{"formula": "Sr2Ir3O9", "sg": "I23, #197", "xc": "ML-DFT-r2SCAN", "predicted bandgap [eV]": 0.0}
{"formula": "NaHgPS4", "sg": "P21/m, #11", "xc": "ML-r2SCAN+rVV10", "predicted bandgap [eV]": 2.1}
{"formula": "Cs2Ca2NpS6", "sg": "C2/m", "xc": "ML-r2SCAN+rVV10", "predicted bandgap [eV]": 1.3}
{"formula": "Ag5S2F", "sg": "Cm, #8", "xc": "ML-DFT-r2SCAN", "predicted bandgap [eV]": 0.1}